Learned estimates of DFT results for real and hypothetical materials:

[ML-r2SCAN with hybrid band edges] amorphous LuBO3 on 4H-SiC (remark: a learned potential made the glass; this method failed a lab check): electron barrier = 1.4 eV
[ML-r2SCAN with hybrid band edges] Hf0.8Mg0.2O1.8 on top of 3C-SiC (remark: a learned potential made the glass; this method failed a lab check): electron barrier = 2.6 eV
[ML-r2SCAN with hybrid band edges] B2Ca2O5 on top of Si (remark: a learned potential made the glass; this method failed a lab check): electron barrier = 2.2 eV
[ML-r2SCAN with hybrid band edges] Si0.5Ta0.5O1.93N0.21 on top of Si3Ge (remark: a learned potential made the glass; this method failed a lab check): electron barrier = 1.1 eV
[ML-r2SCAN with hybrid band edges] amorphous Pr0.8Ga0.2O1.5 on 4H-SiC (remark: a learned potential made the glass; this method failed a lab check; 4f levels left out): electron barrier = 0.0 eV
[ML-r2SCAN with hybrid band edges] La0.8Ta0.2O1.7 on top of monolayer MoS2 (remark: a learned potential made the glass; this method failed a lab check): electron barrier = 3.6 eV
[ML-r2SCAN with hybrid band edges] amorphous Nb0.7Ti0.3O2.35 on InP (remark: a learned potential made the glass; this method failed a lab check): electron barrier = 1.3 eV
[ML-r2SCAN with hybrid band edges] Al0.6Hf0.4O1.7 on top of monolayer WS2 (remark: a learned potential made the glass; this method failed a lab check): electron barrier = 2.0 eV
[ML-r2SCAN with hybrid band edges] amorphous Si0.9P0.1O1.55 on 4H-SiC (remark: a learned potential made the glass; this method failed a lab check): electron barrier = 3.3 eV
[ML-r2SCAN with hybrid band edges] Ta0.7Er0.3O1.89N0.21 on top of 4H-SiC (remark: a learned potential made the glass; this method failed a lab check; 4f levels left out): electron barrier = 0.1 eV
[ML-r2SCAN with hybrid band edges] Hf0.8Y0.2O1.9 on top of GaN (remark: a learned potential made the glass; this method failed a lab check): electron barrier = 1.8 eV
[ML-r2SCAN with hybrid band edges] amorphous Si0.7Ge0.3O2 on Si3Ge (remark: a learned potential made the glass; this method failed a lab check): electron barrier = 2.5 eV